Note: every value here is a machine-learned estimate of the named method's result; none was calculated or measured. Some random noise has been added.

With ML-estimated HSE06, the binding energy (cost of moving the two defects far apart, all species neutral) for the nearest-neighbour configuration of P at a site normally held by Ge and Co occupying one Ge site in SiGe, ordered as zinc blende (the real alloy is random) is 1.1 eV.
For a vacant Si site and the Be-on-Si substitution side by side in SiGe, ordered as zinc blende (the real alloy is random), the defect binding energy (pair and separate parts all uncharged, positive means bound) expected from ML-estimated HSE06 is 0.24 eV.
Turning to one Co atom in an interstitial position bound to the dopant-decorated vacancy C3V in Si, the ML-estimated HSE06 capture energy (drop in energy on adding one neutral interstitial to the neutral cluster) amounts to 2.4 eV.
Checked the ML-estimated HSE06 pair binding energy (neutral charge states, negative if unbound) for SiGe (F-43m) containing the Mn-on-Ge substitution and substitutional Mg on the Si site as nearest neighbours and got about 0.6 eV.
System: a vacancy whose nearest neighbours include one N and one Al in Ge; functional: ML-estimated HSE06; total neutral-cluster binding energy: about 2.2 eV.
Within the ML-estimated HSE06 approximation, the pair binding energy for a defect pair in germanium with the N_i defect next to an interstitial Pd atom (remark: all defects neutral) takes the value about 1.6 eV.
At the ML-estimated HSE06 level, the attachment energy (one extra neutral interstitial joining a neutral cluster, positive if bound) for the defect in Ge (Fd-3m) made by adding Cu at an interstitial site to a vacancy whose nearest neighbours include three Zn is 1.8 eV.
The table lists the ML-estimated HSE06 pairing energy (isolated neutral defects minus neutral pair, positive if bound) for a pair of adjacent defects in Si (Fd-3m) comprising La occupying one Si site and Be on a host lattice site as 1.6 eV.
Note that the ML-estimated HSE06 defect-pair binding energy (all species neutral, positive for attraction) for a complex of Bi on the Ge sublattice and Pt substituting for Ge at nearest-neighbour separation in Ge (Fd-3m) is about 1.0 eV.
The ML-estimated HSE06 functional places the sequential binding energy (energy with which the preformed neutral cluster holds one further neutral interstitial) for an interstitial Hf atom bound to a vacancy whose nearest neighbours include one Mg in Ge (Fd-3m) at 2.69 eV.
For a defect pair in Ge with a single C interstitial next to a substitutional O atom, the binding energy (separated minus paired, all defects neutral) expected from ML-estimated HSE06 is 2.95 eV.
Checked the ML-estimated HSE06 neutral-interstitial binding energy for a single N interstitial bound to a vacant site bordered by four As in substitutional positions in Si and got about 0.03 eV.
